Estimated by a model fitted to DFT

perovskite Ti3AlC(111)/δ-ZnCl2(110) by surrogate r²SCAN+rVV10 (remark: this method failed a lab check: work of separation) -> separation work 1.6 J/m2
orthorhombic dimolybdenum carbide (111)/orthorhombic silver(III) oxide (010) by surrogate r²SCAN+rVV10 (remark: this method failed a lab check: work of separation) -> separation work 6.9 J/m2
Pm-3m MgAu(110) on R-3c Ni3C(10-14) by surrogate r²SCAN+rVV10 -> separation work 3.1 J/m2
orthorhombic Pd7Se4(100)/tetragonal titanium trialuminide (112) by surrogate r²SCAN+rVV10 -> separation work 3.1 J/m2
Fm-3m PbS(110) on I-42d AgGaS2(101) by surrogate r²SCAN+rVV10 -> separation work 0.7 J/m2
yttrium(0001) coating on nickel germanide (111) by surrogate r²SCAN+rVV10 (remark: this method has passed no lab check, and failed one on pairs that react) -> ideal work of separation (W_sep) 3.1 J/m2
rock-salt terbium nitride (100)/monoclinic titanium trisulfide (101) by surrogate r²SCAN+rVV10 -> separation work 0.9 J/m2
orthorhombic nickel germanide (101)/rhombohedral bismuth triiodide (01-12) by surrogate r²SCAN+rVV10 (remark: this method failed a lab check: work of separation) -> separation work 1 J/m2
cubic SrMg(110)/perovskite SrBiO3(011) by surrogate r²SCAN+rVV10 (remark: this method failed a lab check: work of separation) -> separation work 3.6 J/m2
cubic LaMg2(110)/cubic cesium tellurium chloride (110) by surrogate r²SCAN+rVV10 (remark: this method failed a lab check: work of separation) -> separation work 1.5 J/m2
cubic YPt3(100)/cubic aluminum arsenide (110) by surrogate r²SCAN+rVV10 (remark: this method failed a lab check: work of separation) -> separation work 3.3 J/m2
gallium(010) coating on dinickel boride (101) by surrogate r²SCAN+rVV10 (remark: this method has passed no lab check, and failed one on pairs that react) -> ideal work of separation (W_sep) 3.3 J/m2